| formula | space group | case | method | result |
|---|---|---|---|---|
| La2AgSi | No. 38 | - | ML-r²SCAN | product of resistivity and electron mean free path along the least favourable axis 49.6 ×10⁻¹⁶ Ω m² |
| Tl2CdGeSe4 | No. 121 | - | ML-r2SCAN+rVV10 | energy separation between the two highest valence bands 0.728 eV |
| Rb2Zn4B2As2O13 | No. 121 | - | ML-r²SCAN | total intensity of the IR-active modes 13080 km/mol |
| TaZr2Pt2Pd2Sn4 | No. 6 | - | ML-r²SCAN | electrical resistivity times electron MFP 38.7 ×10⁻¹⁶ Ω m² |
| Sr2Zn2NiRuAu4 | No. 123 | - | ML-r²SCAN | unscreened Drude plasma frequency ħω_p 3.75 eV |
| Ba6Sr3Ti2Pt4O21 | C2/c | - | ML-r²SCAN | birefringence Δn 0.177 |
| Ta3Cu4Sn4 | No. 12 | - | ML-r²SCAN | reflectance at the dip 46.3 % |
| Si2Se3S | Cm | (40-1) surface, from the bulk band edges | ML-r2SCAN+rVV10 | CBM depth below vacuum 3.88 eV |